TlO in Pbca
functional: ML-HSE06
predicted smallest valence-to-conduction band separation at the same k-point: 1.9 eV

Ba2Sr2As2O in C2
functional: ML-HSE06
predicted smallest valence-to-conduction band separation at the same k-point: 1.6 eV

Sr(OH)Cl in Pnma
functional: ML-HSE06
predicted smallest valence-to-conduction band separation at the same k-point: 6.5 eV

NiMgO3 in C2/c
functional: ML-r²SCAN+U
predicted smallest valence-to-conduction band separation at the same k-point: 1.4 eV